Machine-learning estimates, not calculations

| Compound | Method | Remark | W<sub>sep</sub> [J/m²] |
|---|---|---|---|
| YB<sub>12</sub> (110) (Fm-3m) covered by Nb<sub>3</sub>Pt (100) (Pm-3n) | ML-estimated r2SCAN+rVV10 | - | 4.87 |
| PbS (110) (Fm-3m) covered by PtAs<sub>2</sub> (110) (Pa-3) | ML-estimated r2SCAN+rVV10 | - | 0.95 |
| Ba<sub>2</sub>ZnSb<sub>2</sub> (010) (Ibam) covered by GaF<sub>3</sub> (10-14) (R-3c) | ML-estimated r2SCAN+rVV10 | - | 0.87 |
| Tb<sub>2</sub>O<sub>2</sub>Te (101) (I4/mmm) covered by Th<sub>2</sub>N<sub>2</sub>Te (101) (I4/mmm) | ML-estimated r2SCAN+rVV10 | - | 1.98 |
| I-4 ZnIn2Te4(100) on P63cm GdInO3(10-10) | ML-estimated r2SCAN+rVV10 | - | 0.82 |
| Ag<sub>3</sub>PO<sub>4</sub> (100) (P-43n) covered by Ni<sub>3</sub>Sn<sub>4</sub> (001) (C2/m) | ML-estimated r2SCAN+rVV10 | this method failed a lab check: work of separation | 1.61 |
| KN<sub>3</sub> (112) (I4/mcm) covered by YPt<sub>3</sub> (110) (Pm-3m) | ML-estimated r2SCAN+rVV10 | this method failed a lab check: work of separation | 1.07 |
| Pm-3m TbMg(100) on P-3m1 SrMg2N2(0001) | ML-estimated r2SCAN+rVV10 | this method failed a lab check: work of separation | 1.63 |
| LiPd (0001) (P-6m2) covered by HoRh (100) (Pm-3m) | ML-estimated r2SCAN+rVV10 | - | 3.27 |
| Cmcm Y3Ge4(001) on P21/c Pt5Se4(001) | ML-estimated r2SCAN+rVV10 | - | 1.85 |
| TaS<sub>2</sub> (0001) (P6<sub>3</sub>/mmc) covered by YSi<sub>2</sub> (001) (I4<sub>1</sub>/amd) | ML-estimated r2SCAN+rVV10 | - | 0.75 |
| NiTe<sub>2</sub> (0001) (P-3m1) covered by TaAs<sub>2</sub> (10-1) (C2/m) | ML-estimated r2SCAN+rVV10 | - | 0.54 |